Machine-learning estimates, not calculations

ZnGaInO4 (P2/m), (Y_{In}–Y_{Ga}) defect complex, alloy in an ordered configuration by ML-predicted HSE (remark: shallow levels aren't counted) -> donor level (1+/0) above E_v 0.12 eV
zircon-type HfSiO4, (In_{Si}–Cu_{Hf}) defect complex by estimated HSE (remark: shallow levels aren't counted) -> double acceptor level (1−/2−) above E_v 1.54 eV